All values below are estimates from a machine-learned model of what the named method would give, not calculations or measurements. Some random noise has been added.

Within ML-estimated DFT (r2SCAN), the interface segregation energy (lowest-energy interface site minus semiconductor bulk site) for Ru on Ge(110) with the In-on-Ge substitution at the interface (remark: an idealized interface) comes to -1.0 eV.
The ML-estimated hybrid DFT (HSE06) value of the binding energy of the complex (neutral pair from neutral constituents, positive = bound) for the selenium–hafnium complex (Se_Ge–Hf_i) in zinc blende SiGe (F-43m, long-range-ordered alloy) is 1.4 eV.
What does ML-estimated hybrid DFT (HSE06) give for the binding energy Eb (> 0 is attractive) for neutral defects of a pair made of gold incorporated on the germanium sublattice and niobium incorporated on the germanium sublattice (Au_Ge–Nb_Ge) in α-quartz germanium oxide (P3₁21)? 3.9 eV.
With ML-estimated hybrid DFT (HSE06), the interstitial trapping energy for the complex formed when one Mn atom in an interstitial position joins a dopant-vacancy complex of composition AsV in diamond cubic elemental silicon (No. 227) (remark: all defects neutral) is 3.50 eV.
Based on ML-estimated hybrid DFT (HSE06), the binding energy (positive if they attract) (between neutral defects) for a B–N defect pair (B(Ga)–N(Sb)) in zinc-blende GaSb (F-43m) is estimated at 0.5 eV.
The value we adopt for the ML-estimated hybrid DFT (HSE06) E_b (positive means attraction) for neutral defects of a gallium-for-germanium substitution paired with a gold-for-silicon substitution in zinc-blende SiGe (ordered alloy structure) is 0.52 eV.
Checked the ML-estimated r2SCAN+rVV10 relaxed work of adhesion for Cu(111) deposited over 0.60 ML of C on N-terminated tungsten carbide-structured TaN(10-12) (remark: this method has passed no lab check, and failed one on pairs that react) and got 2.33 J m⁻².
The ML-estimated hybrid DFT (HSE06) prediction for the cluster binding energy (isolated neutral vacancy and dopants minus the neutral cluster) of a vacancy decorated with two In and two Bi on adjacent substitutional sites in diamond-cubic Ge (Fd3̄m) is about 5.0 eV.
Estimated E_bind for neutral defects (energy cost of separating the pair) for the complex formed by a Hf interstitial and a Zn interstitial in GaP (ML-estimated hybrid DFT (HSE06)): about 0.7 eV.
The predicted relaxed separation energy per unit area for an interface holding 14.0 atoms/nm² of F between In(101) and VC(001) (remark: this method has passed no lab check, and failed one on pairs that react), using ML-estimated r2SCAN+rVV10, is about 1.1 J m⁻².
The ML-estimated hybrid DFT (HSE06) prediction for the pairing energy for neutral defects (isolated defects minus complex) of the Fe(i)–Ti(i) pair in cuprite (Cu2O) is 1.7 eV.
Estimated binding energy (positive if they attract) (between neutral defects) for a complex of a substitutional C dopant and a Cl interstitial (C$_{Si}$–Cl$_{i}$) in Si-I (ML-estimated hybrid DFT (HSE06)): 0.3 eV.
What does ML-estimated DFT (r2SCAN) give for the segregation energy (best interface site versus semiconductor bulk, negative values favour pile-up) of N on the Ge sublattice in the interfacial region of C49-TiSi2/Ge(111) (remark: an idealized interface)? about -3.7 eV.
Evaluating the relaxed work of separation (impurity left on the energetically preferred surface) for HfSi2(111) coated with Nb(110), with a sheet density of 1.3e15 O atoms per cm² at the boundary (remark: this method has passed no lab check, and failed one on pairs that react) with ML-estimated r2SCAN+rVV10 gives about 1.1 J m⁻².
With the ML-estimated hybrid DFT (HSE06) functional, the E_b for neutral defects (positive = bound) for the Mo-As pair (Moᵢ–As_{O}) in rutile TiO₂ (P4₂/mnm) works out to 1.75 eV.
